These calculated values have been blurred a little, so none is exact.

Estimated binding energy ((Cu_{Zn}-V_{Zn})⁰ from Cu_{Zn}⁰ + V_{Zn}⁰, positive = bound) for Cu on the Zn site next to the Zn vacancy (Cu_{Zn}–V_{Zn}) in ZnO (zinc monoxide) (approximate r2SCAN meta-GGA): about 0.76 eV.
If approximate HSE06 + spin-orbit coupling is used for the Zn₀.₅Hg₀.₅S/GaAs interface on GaAs(110) (remark: this method failed a lab check: barrier for electrons), the resulting barrier height for electrons going from the first layer to the second layer is about 0.58 eV.
We consider Ir (111) in contact with rhombohedral perovskite-type LaAlO₃ (101̄0) (remark: this method failed a lab check: a work of adhesion's change between two substrates), for which the approximate r²SCAN+rVV10 work of separation (WoS) is 1.4 J/m2.
Our approximate r2SCAN meta-GGA estimate of the activation energy for diffusion for migration of the Pd_{Pt}–V_{Pt} pair in Pt (platinum) is 1.78 eV.
